Estimates from a network trained on simulations for real and hypothetical materials (not simulated directly).

Calculations on substitutional F on the S site in SrS$_3$ in Aea2, no. 41 (optimal growth conditions for forming the defect) with ML-r2SCAN+rVV10 with HSE06 band edges (remark: further charges may be stable) yield a formation energy with the Fermi level at midgap of 0.13 eV.
With ML-r2SCAN with HSE06 band edges, we obtain for Mg on the Hf site in Mg$_4$HfN$_4$ in P$\bar{1}$, no. 2 (optimal growth conditions for forming the defect) (remark: further charges may be stable) a formation energy with the Fermi level at midgap of 2.25 eV.